1. cubic SiGe(110)/hexagonal MoTe2(0001) interface, fit 2: ML-r²SCAN+rVV10 with HSE06 band edges valence band offset of SiGe with respect to MoTe2 0.36 eV
2. orthorhombic SrIn2O4(100)/trigonal CaMg2N2(0001) interface: ML-r²SCAN+rVV10 with HSE06 band edges valence band offset of SrIn2O4 with respect to CaMg2N2 -2.53 eV
3. rhombohedral Bi2GeTe4(0001)/tetragonal Ca4P2O(001) interface, fit 2: ML-r²SCAN+rVV10 with HSE06 band edges valence band offset of Bi2GeTe4 with respect to Ca4P2O -0.22 eV
4. rhombohedral B6P(01-12)/TiO2(100) [P42/mnm] interface, fit 2: ML-r²SCAN+rVV10 with HSE06 band edges valence band offset of B6P with respect to TiO2 1.50 eV
5. cubic CaSe(100)/tetragonal MnF2(110) interface: ML-r²SCAN+rVV10 with HSE06 band edges valence band offset of CaSe with respect to MnF2 1.74 eV
6. trigonal MgI2(0001)/cubic HoAuSn(110) interface, fit 2: ML-r²SCAN+rVV10 with HSE06 band edges (remark: 4f levels left out) valence band offset of MgI2 with respect to HoAuSn -3.40 eV
7. F-43m SiC(110) on Pnnm OsSb2(010): ML-r²SCAN+rVV10 with HSE06 band edges valence band offset of SiC with respect to OsSb2 -0.79 eV
8. tetragonal OsAl2(101)/cubic CuCl(110) interface: ML-r²SCAN+rVV10 with HSE06 band edges valence band offset of OsAl2 with respect to CuCl 0.91 eV
9. tetragonal BiOBr(001)/rhombohedral B(10-11) interface: ML-r²SCAN+rVV10 with HSE06 band edges valence band offset of BiOBr with respect to B -2.86 eV
10. cubic KZnF3(110)/cubic PbTiO3(100) interface: ML-r²SCAN+rVV10 with HSE06 band edges valence band offset of KZnF3 with respect to PbTiO3 -2.61 eV
11. orthorhombic Sr2Ge(100)/orthorhombic TaVO5(100) interface: ML-r²SCAN+rVV10 with HSE06 band edges valence band offset of Sr2Ge with respect to TaVO5 3.31 eV
12. TiO2(100) [P42/mnm]/cubic ZnAl2O4(110) interface: ML-r²SCAN+rVV10 with HSE06 band edges valence band offset of TiO2 with respect to ZnAl2O4 0.10 eV